Properties predicted by machine learning for materials that may not exist

* GdMoNb₄ in C2/m: ML-DFT-r2SCAN bare plasma frequency ωpl 4.30 eV
* BaLi₂GeSe₂S₂ in C2: ML-HSEsol predicted Eg 2.81 eV
* Fe₂Nb₃Sc₁₀B₂₀ in I-42d: ML-r2SCAN+rVV10 elastic shear modulus 171 GPa
* solid solution of hydrogen in aluminum at a temperature of 850 K: ML-DFT-r2SCAN free energy change per solute atom on segregation from the bulk to grain boundaries -0.18 eV
* crystalline MoZrN₂/HfSiO₄ stack: ML-DFT-r2SCAN (remark: a learned potential made the glass; this method failed a lab check) effective work function (EWF) 3.83 eV
* Y₂SiO₅(001)/NiAl(110) interface: ML-r2SCAN+rVV10 (remark: this method failed a lab check) interfacial cleavage energy 1.10 J m-2
* CuCo₃Mg₈ in C222: ML-DFT-r2SCAN predicted Eg 0.00 eV
* PbPt on amorphous HfO2: ML-DFT-r2SCAN (remark: a learned potential made the glass; this method failed a lab check) effective work function (EWF) 4.27 eV